Estimates for ideal, clean interfaces

Compound; Theory; Remark; Work of separation [J/m²]
I41/amd Sn(110) on Fm-3m Na2Te(110); ML-predicted r2SCAN+rVV10; this method failed a lab check: work of separation; 0.45
P-3m1 NiTe2(0001) on Fm-3m Al(110); ML-predicted r2SCAN+rVV10; -; 0.99